Crystal; Space group; Functional; Static ε_r
triclinic Zn16Si16PN31; P1, #1; ML-r2SCAN meta-GGA; 9.6
monoclinic AgInO(AsO4); P2_1/m, #11; ML-r²SCAN and r²SCAN+rVV10; 10.9
hexagonal NaCuMgSiS4; P6_3mc, #186; ML-r2SCAN meta-GGA; 8.2
C4H5N3S; P21/c; ML-r2SCAN meta-GGA; 4.32
cinnabar-type mercuric oxide; -; ML-r²SCAN and r²SCAN+rVV10; 11.2
cubic Y3BiO6; Ia-3, #206; ML-r2SCAN meta-GGA; 22.1
rhombohedral Mg3Ga2Cu4O8; R3, #146; ML-r2SCAN meta-GGA; 9.9
orthorhombic Ga2GeO4F2; Pnma, #62; ML-r2SCAN meta-GGA; 8.2
triclinic CaY2V3Cr2O12; P-1, #2; ML-r²SCAN+U and HSE06; 23.2
tetragonal lithium bifluoride; I4/mcm, #140; ML-r2SCAN meta-GGA; 8.2
triclinic Li7SiB7C8; P-1, #2; ML-r2SCAN meta-GGA; 14.8
monoclinic diphosphorus trisulfide; P2_1, #4; ML-r²SCAN+D4; 7.0